Fe₁₁O₂₀Zn₄ (I4₁/a, #88) | ML-PBEsol+U | total infrared intensity: 25394 km/mol
MgAu2F8 (I-4) | ML-r2SCAN with spin–orbit coupling | valence spin splitting coefficient α: 0.1415 eV Å
HfMgRhRu (F4̄3m, #216) | ML-r²SCAN | cohesive energy: 5.63 eV/atom
La2Y2GaSiS2 (P2/m) | ML-r2SCAN+rVV10 | mean sound speed: 3.17 km/s
ScTiFe3Au (P4mm) | ML-r²SCAN | elastic constant (C66): 62.0 GPa
Al₃HgZn₂ (P6₃/mmc, #194) | ML-r²SCAN | reflectance (dip in reflectance): 80.2 %
AgBrCl₂ (R3̄m, #166) | ML-HSE06 | predicted least direct gap: 2.02 eV
PtY6Ga2 (P-62m) | ML-r²SCAN | interband ε2 (0.5 eV): 48
In₀.₈Ca₀.₁₃Ti₀.₀₇O₁.₄₇ glass | ML-r2SCAN+rVV10 (remark: a learned potential made the glass) | mean bond length: 2.171 Å
PbTiO₃ (100) [P4mm] deposited on YPtSb (110) [F4̄3m] | ML-r2SCAN+rVV10 | shortest distance across: 2.20 Å
AlZr₄ (Imma, #74) | ML-r²SCAN | width of hyperbolic range: 0.000 eV
K3ScSi2O7 (P63/mmc) | ML-r²SCAN | mean longitudinal polar phonon: 62.5 meV